Estimates for ideal, clean interfaces

Calculations on Fd-3m LaNi2(111) on Fd-3m Si(111) with ML-r2SCAN+rVV10 (remark: this method failed a lab check: work of separation) yield a work of separation of 2.85 J m-2.

With ML-r2SCAN+rVV10, we obtain for yttrium hexaboride (111) deposited on gold(I) bromide (001) (remark: this method failed a lab check: work of separation) a work of separation of 0.44 J m-2.

Calculations on Fm-3m CoSi2(111) on Fm-3m Li2Se(111) with ML-r2SCAN+rVV10 (remark: this method failed a lab check: work of separation) yield a work of separation of 0.54 J m-2.

Calculations on I4/mcm CoSn2(110) on Pmmn Cu3Al(100) with ML-r2SCAN+rVV10 yield a work of separation of 2.08 J m-2.

With ML-r2SCAN+rVV10, we obtain for PdHg(101) deposited on rhombohedral gallium oxide (01-12) (remark: this method failed a lab check: work of separation) a work of separation of 0.97 J m-2.

Calculations on SrGa4(112) deposited on LaMg2(100) with ML-r2SCAN+rVV10 yield a work of separation of 1.88 J m-2.

With ML-r2SCAN+rVV10, we obtain for Fm-3m TbAs(100) on Pnma YCuS2(100) (remark: this method failed a lab check: work of separation) a work of separation of 0.69 J m-2.

Calculations on iridium oxide (100) deposited on Co2MnSn(100) with ML-r2SCAN+rVV10 yield a work of separation of 3.91 J m-2.

Calculations on Pnma SrHfO3(001) on Fd-3m MgAl2O4(110) with ML-r2SCAN+rVV10 yield a work of separation of 2.83 J m-2.

With ML-r2SCAN+rVV10, we obtain for the titanium dioxide (110) (rutile structure)–titanium(0001) interface (remark: this method failed a lab check: a work of adhesion's change between two substrates) a work of separation of 3.76 J m-2.

Calculations on titanium aluminide (101) deposited on titanium monosilicide (110) with ML-r2SCAN+rVV10 yield a work of separation of 3.05 J m-2.

With ML-r2SCAN+rVV10, we obtain for P63/mmc CuAlO2(10-10) on P4/nmm SrHCl(001) a work of separation of 0.29 J m-2.

With ML-r2SCAN+rVV10, we obtain for titanium aluminide (110) deposited on Pt3Ge2(001) a work of separation of 2.99 J m-2.

Calculations on SRO(010) deposited on lanthanum monoselenide (100) with ML-r2SCAN+rVV10 yield a work of separation of 3.33 J m-2.

With ML-r2SCAN+rVV10, we obtain for Cmcm YSi(111) on Pnnm FeP2(101) (remark: this method failed a lab check: work of separation) a work of separation of 2.53 J m-2.

With ML-r2SCAN+rVV10, we obtain for TiGa3(112) deposited on terbium(0001) a work of separation of 2.84 J m-2.